Task: estimate the ML-HSE result for NaBiWO<sub>4</sub>(SeO<sub>4</sub>) (#82).
Answer: estimated bandgap 4.5 eV

Task: estimate the ML-HSE result for CrCoNiCuH4 (Cm).
Answer: estimated bandgap 0.0 eV

Q: What does ML-HSE give for Ca<sub>3</sub>PbP<sub>12</sub>O<sub>32</sub> (#12)?
A: The estimated bandgap is 6.4 eV.

Task: estimate the ML-HSE result for Sc<sub>5</sub>HfC<sub>5</sub> (#12).
Answer: estimated bandgap 0.0 eV

Task: estimate the ML-DD-r2SCANH with spin-orbit coupling result for Ba<sub>2</sub>Pb<sub>2</sub>CaTi<sub>5</sub>O<sub>15</sub> (#6).
Answer: estimated bandgap 3.6 eV

Task: estimate the ML-HSE result for PoSb<sub>3</sub>S<sub>8</sub> (#166).
Answer: estimated bandgap 0.0 eV

Q: What does ML-HSE give for Ni2TiTe3 (P21/m)?
A: The estimated bandgap is 0.0 eV.

Task: estimate the ML-GW (G₀W₀@r2SCAN) result for SrSiWO<sub>6</sub> (#141).
Answer: estimated bandgap 5.1 eV

Task: estimate the ML model of an optimally tuned hybrid with spin-orbit coupling result for yttrium metaborate (#15).
Answer: estimated bandgap 9.1 eV

Task: estimate the ML-HSE result for Cs<sub>2</sub>NaPaFeBSe<sub>7</sub> (#2).
Answer: estimated bandgap 1.9 eV

Q: What does ML-HSE give for Li<sub>3</sub>BaP<sub>2</sub> (#12)?
A: The estimated bandgap is 1.1 eV.

Q: What does ML-HSE give for Mg5V2InFeO10 (P-1)?
A: The estimated bandgap is 2.0 eV.

Q: What does ML-HSE give for C<sub>24</sub>H<sub>18</sub>Cl<sub>4</sub>N<sub>2</sub>O<sub>8</sub> (#2)?
A: The estimated bandgap is 3.1 eV.

Q: What does ML-HSE give for SrPb3Br8 (R-3m)?
A: The estimated bandgap is 3.6 eV.

Task: estimate the ML-HSE result for C<sub>10</sub>H<sub>6</sub>CuN<sub>4</sub>NiS<sub>4</sub> (#131).
Answer: estimated bandgap 1.7 eV

Task: estimate the ML-HSE result for HgGeSe (P21/m).
Answer: estimated bandgap 0.0 eV

Q: What does ML-HSE give for HgThV2O8 (I-4m2)?
A: The estimated bandgap is 4.0 eV.

Q: What does ML-HSE give for Mg<sub>14</sub>HgCdS<sub>16</sub> (#123)?
A: The estimated bandgap is 1.6 eV.

Task: estimate the ML-HSE result for Zn<sub>2</sub>(TeO<sub>3</sub>)Cl<sub>2</sub> (#56).
Answer: estimated bandgap 5.2 eV

Q: What does ML-HSE give for Sc<sub>2</sub>SnAsPRh<sub>2</sub> (#65)?
A: The estimated bandgap is 0.0 eV.

Q: What does ML-HSE give for La4CoCu3 (Pmm2)?
A: The estimated bandgap is 0.0 eV.

Q: What does ML-HSE give for AgScHf<sub>2</sub>S<sub>6</sub> (#162)?
A: The estimated bandgap is 1.9 eV.

Q: What does ML-HSE give for Cr<sub>7</sub>Si<sub>26</sub>Sn (#136)?
A: The estimated bandgap is 0.0 eV.

Q: What does ML-HSE give for IrSi3As3 (P21)?
A: The estimated bandgap is 1.7 eV.